According to ML-HSE06 hybrid DFT, CaAcAlGeO$_6$ (space group Pc) has a predicted band gap of 5.43 eV.

According to ML-r2SCAN meta-GGA, a (11$\bar{2}$2)-oriented ordered Nb$_{0.75}$Ta$_{0.25}$N surface (space group P3m1) has a surface energy of 2.66 J/m².

According to ML-r²SCAN and r²SCAN+rVV10, NaInP$_2$S$_7$ (space group C2) has an electronic permittivity of 4.90.

According to ML-r²SCAN+rVV10, MoTeSe (space group R3m) (at 300 K) has an isotopically pure lattice thermal conductivity of 24.1 W/(m K).

According to ML-r2SCAN meta-GGA, Mo8Ni (space group I4/mmm) has a predicted band gap of 0.00 eV.

According to ML-HSE06 hybrid DFT, nickel gallium oxide (NiGa$_4$O$_7$) (space group C2/c) has an electronic permittivity of 3.32.

According to ML-r²SCAN+U and HSE06, OsO(PO4) (space group P212121) has a static dielectric constant of 13.1.

At the ML-r²SCAN with HSE06's shift level, amorphous Y43Si39B18 oxide (remark: a learned potential made the glass; this method failed a lab check) shows a predicted Tauc gap of 6.36 eV.

At the ML-r²SCAN+U and HSE06 level, Sr2LuMn2FeO9 (space group P21/c) shows a static dielectric constant of 31.5.

According to ML-DD-RSH-CAM, Sb at the Ge position (SbGe) in In$_2$GeS$_4$ (space group Pnma) (remark: further charges may be stable) has a transition level above valence band (+1/0) of 1.45 eV.

At the ML-r²SCAN+rVV10 level, a (110)-oriented Ag$_2$GeS$_2$Se surface (space group Cmc2$_1$) (from the bulk band edges) shows an ionization energy of 5.77 eV.

According to ML-r²SCAN+rVV10 with HSE06 band edges, cubic Pd$_3$Sn (110) on top of cubic Cu$_2$O (111) (remark: this method failed a lab check) has an electron barrier of 0.95 eV.